# Neural-network predictions for known or invented materials (not first-principles results)

Task: estimate the ML-r2SCAN result for La2PdGe6 [Cmmm].
Answer: volume-normalised absorption cross-section of a small spherical particle in water over 700–1350 nm 4.5 μm²/μm³

Q: What does ML-r2SCAN give for barium calcium borate fluoride [#174]?
A: The unsigned hydrostatic piezo coefficient d_h is 0.2 pC/N.